{"compound": "NaLi2AlCr2C13", "space_group": "C2/m, monoclinic", "method": "ML-r2SCAN meta-GGA", "maximum local spin magnetic moment μ_spin within a sphere [μB]": 1.82}
{"compound": "InScN2 (indium scandium nitride)", "space_group": "I-42d, tetragonal", "method": "ML-r2SCAN meta-GGA", "Fröhlich α (electrons)": 0.57}